# Learned estimates of DFT results for possibly hypothetical materials

Q: What does ML-r2SCAN shifted to the HSE06 gap give for Sn5ZrSr3Ba3O18 in P-1, triclinic?
A: The ideal PCE at 0.5 μm absorber thickness (direct transitions only) is 0 %.